| Crystal | Functional | Remark | Mass per unit volume [g/cc] |
|---|---|---|---|
| Ge0.54Ta0.46O2.23 glass | ML-r2SCAN+rVV10 | a learned potential made the glass | 5.61 |